Learned estimates of DFT results for real and hypothetical materials (not calculations).

## MgSrBaSbP (space group Cmc21, orthorhombic)
ML-r2SCAN+rVV10 shifted to the HSE06 gap results
α at 589 nm (direct transitions only): 4.8 per μm

## RhMnSbO6 (space group P-31c, trigonal)
ML-r2SCAN+U results
Fermi-level density of states g(E_F) in the presence of SOC: 0.372 per eV per atom